Machine-learning estimates, not calculations

antifluorite Ir2P(100) with a fcc Pt(100) overlayer
functional: estimated r²SCAN+rVV10
work of separation per unit area: 5.35 J/m^2